Surrogate-model predictions

Compound, Functional, Remark, Work of separation [J/m²]
P63/mmc La(0001) on I4/mmm Sr2ZnN2(001), ML-estimated r2SCAN+rVV10, this method failed a lab check: work of separation, 1.47
film of cubic Pb (111) on hexagonal K₃Bi (0001), ML-estimated r2SCAN+rVV10, this method failed a lab check: work of separation, 0.55
F-43m InSb(100) on P212121 BeO2H2(001), ML-estimated r2SCAN+rVV10, -, 0.41
film of SnSe (100) [Pnma] on hexagonal CdS (101̄0), ML-estimated r2SCAN+rVV10, -, 0.45
I4/mcm Mo2B(101) on I4/mmm OsAl2(001), ML-estimated r2SCAN+rVV10, this method failed a lab check: work of separation, 4.01
Cc Cu2SiS3(010) on Fdd2 Ba3P4(100), ML-estimated r2SCAN+rVV10, -, 1.18
film of tetragonal CoPt (101) on cubic Nb (110), ML-estimated r2SCAN+rVV10, -, 4.9
P-6m2 NbN(10-12) on Im-3m Li(111), ML-estimated r2SCAN+rVV10, -, 2.77
Fm-3m HoTe(100) on P63/mmc NiSb(10-11), ML-estimated r2SCAN+rVV10, -, 1.75
P-3m1 Ac2O3(01-11) on R-3m NaInSe2(01-12), ML-estimated r2SCAN+rVV10, -, 1.04
Cmcm HfSi2(010) on Cmcm La3TaO7(001), ML-estimated r2SCAN+rVV10, this method failed a lab check: work of separation, 2.42
film of cubic Ta (100) on tetragonal InGaSb₂ (100) [zincblende (110)], ML-estimated r2SCAN+rVV10, this method failed a lab check: work of separation, 2.78
Cmcm ZrGe2(001) on Pm-3m MgPd(110), ML-estimated r2SCAN+rVV10, -, 2.13
film of cubic V (110) on hexagonal TaSi₂ (101̄1), ML-estimated r2SCAN+rVV10, -, 4.44
Fe(110) on B-ended ReB2(0001) (rhenium diboride structure), ML-estimated r2SCAN+rVV10, "this method has passed no lab check, and failed one on pairs that react", 4.79
Pb (111)/Nb₂C (011̄2) stack, ML-estimated r2SCAN+rVV10, "this method has passed no lab check, and failed one on pairs that react", 2.1
film of orthorhombic ZrSi₂ (010) on orthorhombic InSbS₃ (001), ML-estimated r2SCAN+rVV10, this method failed a lab check: work of separation, 2.01
Pd (111)/IrO₂ (100) stack, ML-estimated r2SCAN+rVV10, "this method has passed no lab check, and failed one on pairs that react", 2.36
film of hexagonal MoP (101̄0) on cubic TmTl (111), ML-estimated r2SCAN+rVV10, -, 2.56
film of orthorhombic CoGe₂ (111) on monoclinic Zn₂V₂O₇ (110), ML-estimated r2SCAN+rVV10, this method failed a lab check: work of separation, 0.79
film of GaSe (0001) [P6₃/mmc] on trigonal Li₂ZrF₆ (101̄1), ML-estimated r2SCAN+rVV10, -, 0.18
Ni (111)/CoSi (001) stack, ML-estimated r2SCAN+rVV10, "this method has passed no lab check, and failed one on pairs that react", 3.96
film of tetragonal TaO₂ (100) on cubic K (110), ML-estimated r2SCAN+rVV10, -, 1.11
film of tetragonal GdVO₄ (110) on orthorhombic AlGaN₂ (110) [wurtzite (10-10)], ML-estimated r2SCAN+rVV10, -, 1.46